* Zn3SmPb2Sr2O8 [P4/mmm]: ML-hybrid DFT (HSE06) (remark: 4f levels left out) predicted band gap 0.0 eV
* In7Al2Y7Se24 [Pnma]: ML-hybrid DFT (HSE06) predicted band gap 1.9 eV